Estimated by a model fitted to DFT

Pm-3m Fe4N(111)/Fm-3m CaF2(110) interface
functional: surrogate r2SCAN+rVV10
remark: this method failed a lab check: work of separation
ideal work of separation (W_sep): 0.84 J/m²